| formula | symmetry | method | effective mass of electrons [m_0] |
|---|---|---|---|
| BaBiO₂F | #63 | ML-r2SCAN | 0.87 |
| LiMg₅InGe₂O₁₁ | #2 | ML-r2SCAN | 0.40 |
| ordered Na₀.₅Li₀.₅GeN | #194 | ML-r²SCAN+rVV10 | 0.37 |
| Sm₂O₂Se | #165 | ML-r2SCAN | 0.65 |
| Sc₄RuBr₆ | #55 | ML-r²SCAN+rVV10 | 4.6 |
| Ba₂SrSO₂ | #82 | ML-r²SCAN+rVV10 | 0.62 |
| BaTiO(TeO₃)₂ | #40 | ML-r²SCAN+rVV10 | 1.62 |
| CsBi₂CuS₄ | #36 | ML-r²SCAN+rVV10 | 0.35 |
| MnAlN₃ | #15 | ML-r²SCAN+U | 1.71 |
| C₁₄H₁₃P₂O₆V | #2 | ML-r²SCAN+rVV10 | 14.6 |
| K₂LaUPaTe₄S₃ | #10 | ML-r²SCAN+rVV10 | 8.7 |
| Li₈Hf₂Ga₂Ge₃O₁₇ | #5 | ML-r2SCAN | 0.51 |
| Y₂MgHg₄TeSe₆S | #2 | ML-r²SCAN+rVV10 | 0.201 |
| InSnI₃ | #148 | ML-r²SCAN+rVV10 | 0.54 |
| Sr₂Pd₃O₈ | #2 | ML-r²SCAN+U | 3.2 |
| LaCoInO₅ | #14 | ML-r²SCAN+U | 11.6 |
| La₂NiCoO₆ | #148 | ML-r²SCAN+U | 1.06 |
| RbKPdS2 | Cm | ML-r²SCAN+rVV10 | 0.89 |
| NaSr₂(SO₃)₂(OH)·H₂O | #2 | ML-r²SCAN+rVV10 | 2.67 |
| Si₂Hg₃GeTe₆Se₃ | #7 | ML-r²SCAN+rVV10 | 0.31 |
| C₂₀H₁₅SePTe₂ | #2 | ML-r²SCAN+rVV10 | 3.6 |
| Cd₂BeTe₃ | #33 | ML-r²SCAN+rVV10 | 0.158 |
| CaMgZnP₂ | #156 | ML-r²SCAN+rVV10 | 0.40 |
| Ag4SnGe3Cl24 | R3m | ML-r2SCAN | 4.0 |
| Sr₄GeTe₂ | #85 | ML-r²SCAN+rVV10 | 0.46 |
| MgU₂Tl₆Pb₄Se₁₃ | #1 | ML-r²SCAN+rVV10 | 7.7 |
| C8H10N2O7S | P-1 | ML-r2SCAN | 7.2 |
| LaLu₂O₃N | #62 | ML-r2SCAN | 0.71 |
| KNaCuP₂O₇ | #14 | ML-r2SCAN | 26.1 |
| Cs₃LiHfCuF₉ | #164 | ML-r2SCAN | 0.67 |
| Ba₂Zr₃Sn₉Ge₄P₁₈ | #2 | ML-r2SCAN | 0.52 |
| CePr₂HfO₇ | #5 | ML-r²SCAN, without spin-orbit coupling, over all directions | 42 |